Predictions of a model fitted to DFT for real and hypothetical materials (not simulated directly).

Cu2 O24 Tl6 V1 W6 (P-1) by ML-r2SCAN+U (remark: without LO-TO splitting) → ω_max(Γ) 943 1/cm
Be2 O14 P4 Pb1 (P1) by ML-r2SCAN+U (remark: without LO-TO splitting) → ω_max(Γ) 1266 1/cm
LaIn2N3 (Cmc21) by ML-r2SCAN (remark: without LO-TO splitting) → ω_max(Γ) 607 1/cm
Ge2 Li2 Se6 Zn1 (I4/mcm) by ML-r2SCAN+rVV10 (remark: without LO-TO splitting) → ω_max(Γ) 358 1/cm